Machine-learning estimates for materials that may not exist (not simulated directly).

Task: estimate the ML-HSE06 + spin-orbit coupling result for the junction between InP and In0.0625Ga0.9375As0.4375Sb0.5625, coherently strained to (001)-oriented InAs0.6875P0.3125 (remark: this method failed a lab check).
Answer: conduction-band offset (second layer minus the first layer) 0.05 eV